Estimates from a network trained on simulations (not first-principles results):

| crystal | symmetry | theory | result |
|---|---|---|---|
| monoclinic Ta4Rh9Pt7 | Pm | ML-r2SCAN, from the Fermi surface | mean plasma frequency 3.06 eV |
| Sc3MgIr4 | R-3m | ML-DFT (r2SCAN) | plasma frequency 5.99 eV |
| orthorhombic Hf2NbZn4Ni3 | Fmm2 | ML-DFT (r2SCAN) | plasma frequency 3.21 eV |
| monoclinic Li3PaPu2As6 | C2/m | ML-DFT (r2SCAN) | plasma frequency 1.31 eV |